# Surrogate-model predictions for known or invented materials

Calculations on Ba2SrCu3O6 (P4/mmm) with ML-r2SCAN yield a plasma frequency of 1.8 eV.
With ML-r²SCAN, from the Fermi surface, we obtain for Ta2WTc (Pnnm) a mean plasma frequency of 6.0 eV.
Calculations on CoIr (Pmma) with ML-r2SCAN yield a plasma frequency of 4.8 eV.
With ML-r2SCAN, we obtain for Mo3RuAl5B3 (Cmcm) a plasma frequency of 2.8 eV.
With ML-r2SCAN, we obtain for Sr2ScZn9Ag19Au3 (P1) a plasma frequency of 4.2 eV.
Calculations on Mn9GaFe3Co16Ge3 (Cccm) with ML-r2SCAN yield a plasma frequency of 3.4 eV.
With ML-r²SCAN+rVV10, we obtain for Ba17Sb3P3N3 (P-3m1) a plasma frequency of 1.3 eV.
With ML-r2SCAN, we obtain for Ho2Nb17N3 (R-3m) a plasma frequency of 2.7 eV.
Calculations on LaPd5 (P3) with ML-r2SCAN yield a plasma frequency of 3.0 eV.
With ML-r2SCAN, we obtain for Cu4AgGe (C2/m) a plasma frequency of 7.0 eV.
With ML-r2SCAN, we obtain for CeIr2Sn2 (P4/nmm) a plasma frequency of 3.0 eV.
Calculations on Ti2FeNiB6 (P-3) with ML-r2SCAN yield a plasma frequency of 2.3 eV.
With ML-r²SCAN+rVV10, we obtain for TiSb3Se6 (P2_1/m) a plasma frequency of 0.8 eV.
Calculations on Mg2Co2CuRh5 (P4/mbm) with ML-r2SCAN yield a plasma frequency of 4.3 eV.
With ML-r2SCAN, we obtain for Sr3Pd4Zn2 (C2/m) a plasma frequency of 4.1 eV.
With ML-r2SCAN, we obtain for CaRuCuSi2 (I-4m2) a plasma frequency of 4.4 eV.
Calculations on Ra3Y2O7 (I4/mmm) with ML-r2SCAN yield a plasma frequency of 1.5 eV.
Calculations on LaPd4Pt (Cmmm) with ML-r2SCAN yield a plasma frequency of 4.3 eV.
With an ML model of the bands' velocities (r²SCAN, with PBEsol's spin-orbit correction), we obtain for AgOsGe4 (I4/mcm) a plasma energy in r2SCAN of 3.2 eV.
Calculations on Sc3Si12Bi2C2 (Amm2) with ML-r2SCAN yield a plasma frequency of 3.8 eV.
With ML-r2SCAN, we obtain for Cr5In2GaAg8Mo (C2/m) a plasma frequency of 3.2 eV.
With ML-r2SCAN, we obtain for BaY2Ni4Ta2 (C2/m) a plasma frequency of 2.5 eV.
Calculations on Sc3RhGaY2Sn2 (Amm2) with ML-r2SCAN yield a plasma frequency of 2.2 eV.
Calculations on Cu2SbAg (R-3m) with ML-r2SCAN yield a plasma frequency of 6.3 eV.
With ML-r2SCAN, we obtain for TiPt2Ga2 (Pmmn) a plasma frequency of 3.7 eV.
Calculations on YLa11Al (C2/m) with ML-r2SCAN yield a plasma frequency of 2.3 eV.
With ML-r2SCAN, we obtain for LaIr4Ge6 (I-42m) a plasma frequency of 2.9 eV.
Calculations on Ta6CoRh (Cmmm) with ML-r2SCAN yield a plasma frequency of 3.7 eV.
With ML-r2SCAN, we obtain for Y2NiGa (Immm) a plasma frequency of 3.6 eV.
With ML-r2SCAN, we obtain for Y9Al11Ga3Co4 (P3m1) a plasma frequency of 1.8 eV.
With ML-r2SCAN, we obtain for CoNi2B (C2/m) a plasma frequency of 3.7 eV.
With ML-r2SCAN, we obtain for Cd17Tl2 (R-3m) a plasma frequency of 5.7 eV.